Calculated results with some random noise added

| compound | system | functional | E(0/-1) − E_VBM [eV] |
|---|---|---|---|
| monoclinic HfO2 | nearest-neighbour pair of the N interstitial and the N interstitial | approximate HSE06 | 3.53 |